Estimates for ideal, clean interfaces

Im-3m Nb(110) on P4/mbm KAlF4(102); surrogate r2SCAN+rVV10 (remark: this method failed a lab check: work of separation); work of separation 0.41 J/m²
film of Ir₂Si(001) on Ta₅B₆(010); surrogate r2SCAN+rVV10; work of separation 5.3 J/m²
film of Rh(100) on Mn₂Au(103); surrogate r2SCAN+rVV10; work of separation 4.33 J/m²
Im-3m Fe(110) on F-43m ErNiSb(110); surrogate r2SCAN+rVV10 (remark: this method failed a lab check: work of separation); work of separation 2.93 J/m²
Pm-3m Cu3Au(110) on Fd-3m LiGa(110); surrogate r2SCAN+rVV10; work of separation 2.21 J/m²
film of B₆P(01-12) on CuSbS₂(001); surrogate r2SCAN+rVV10; work of separation 1.93 J/m²
Pm-3n Nb3Pt(110) on P21/m HfSe3(001); surrogate r2SCAN+rVV10 (remark: this method failed a lab check: work of separation); work of separation 2.58 J/m²
film of VB₂(10-11) on NiS(11-20); surrogate r2SCAN+rVV10; work of separation 1.97 J/m²
film of TiO(201) on Rb₂HgO₂(001); surrogate r2SCAN+rVV10 (remark: this method failed a lab check: work of separation); work of separation 1.26 J/m²
film of NiB(110) on CaMg₂Sb₂(0001); surrogate r2SCAN+rVV10 (remark: this method failed a lab check: work of separation); work of separation 2.1 J/m²
film of CuRhO₂(10-14) on AgScO₂(01-12); surrogate r2SCAN+rVV10; work of separation 2.33 J/m²
film of In₄Sn₃O₁₂(001) on Hf₂N₂S(0001); surrogate r2SCAN+rVV10; work of separation 1.76 J/m²
film of TaSi₂(10-10) on Ni(111); surrogate r2SCAN+rVV10; work of separation 4.22 J/m²
film of FeNi(100) on Ta₂C(10-10); surrogate r2SCAN+rVV10; work of separation 5.4 J/m²
film of V₆Si₅(110) on Zr₂InN(0001); surrogate r2SCAN+rVV10; work of separation 4.06 J/m²
film of Pt₃Ge(112) on KMgF₃(110); surrogate r2SCAN+rVV10 (remark: this method failed a lab check: work of separation); work of separation 0.54 J/m²